Predictions of a model fitted to DFT for known or invented materials

When amorphous La46Zr33Mg21 oxide is calculated with ML-r2SCAN with HSE06's shift (remark: a learned potential made the glass; this method failed a lab check), the estimated Tauc gap is 5.24 eV.

We ran ML-DFT (r2SCAN) on Ni2HfZr (Fm-3m) and found that its average linear thermal expansion coefficient at room temperature is 9.7 10⁻⁶/K.

We ran ML-DFT (r2SCAN) on tetragonal Ti₅LuN₄ (I4/m) and found that its bulk modulus B0 is 205 GPa.

We ran ML-r2SCAN on a learned potential's paths on Vac_Ga migration in cubic GaP (F4̄3m) (ion charge: 3, path: the easiest) and found that its barrier height for migration is 2.02 eV.

We ran ML-DFT (r2SCAN) on a-Hf₀.₅₃Al₀.₄₄Si₀.₀₃O₀.₈₉N₀.₅₉ (remark: a learned potential made the glass) and found that its total dielectric constant (electronic + ionic) is 16.8.

When amorphous Ge18Te37Se45 is calculated with ML-r2SCAN+rVV10 (remark: a learned potential made the glass), the Young modulus is 16.1 GPa.

We ran ML-DFT (r2SCAN) on MgAl3GeN5 (Pmn21) and found that its mh* is 1.90 m_e.

We ran ML-r2SCAN+rVV10 with HSE06 band edges on VSe₂/monolayer ZrNCl (remark: this method failed a lab check) and found that its n-type Schottky barrier is 0.60 eV.

We ran ML-DFT (r2SCAN) on tetragonal CaGd₂BeAl₂Ge₂O₁₂ (I4₁/acd) and found that its shear modulus μ is 104 GPa.

We ran ML-r2SCAN+rVV10 on triclinic Sc₂SbP (P1) (remark: without LO-TO splitting) and found that its maximum zone-center phonon frequency (no LO-TO splitting) is 337 cm-1.

When orthorhombic NaSrBr₃ (Cmcm) is calculated with ML-r2SCAN+rVV10, the electron band mass is 0.40 m_e.

We ran ML-HSE06+SOC on the AlₓGa₁₋ₓN (x = 0.25)/InₓAl₁₋ₓN (x = 0.0625) interface, strained to InN (101̄0) (remark: this method failed a lab check) and found that its conduction band offset Ec(In₀.₀₆₂₅Al₀.₉₃₇₅N) − Ec(Al₀.₂₅Ga₀.₇₅N) is 0.62 eV.